- amorphous Sr47Si42Ti11 oxide: an ML model of a learned potential density 3.62 g/cm³
- As16S67Si17 glass: an ML model of a learned potential density 2.12 g/cm³
- S59Se13Si28 glass: an ML model of a learned potential density 1.94 g/cm³
- Ga10Sb9Se60Te21 glass: an ML model of a learned potential density 4.96 g/cm³
- amorphous Ge7Ga13Te47Se33: an ML model of a learned potential density 5.07 g/cm³
- amorphous Sb8Te92: an ML model of a learned potential density 6.00 g/cm³
- Al14As30Se39Te17 glass: an ML model of a learned potential density 4.48 g/cm³
- Ti0.59Al0.29Si0.12O1.855 glass: an ML model of a learned potential density 3.68 g/cm³
- Ge8S85Si7 glass: an ML model of a learned potential density 1.98 g/cm³
- SiMgTaOxNy glass (Si:Mg:Ta = 58:33:9, O:N = 76:24): an ML model of a learned potential density 3.31 g/cm³
- amorphous Si84Pb16 oxide: an ML model of a learned potential density 2.81 g/cm³
- Al0.49Si0.3Y0.21O1.65 glass: an ML model of a learned potential density 3.23 g/cm³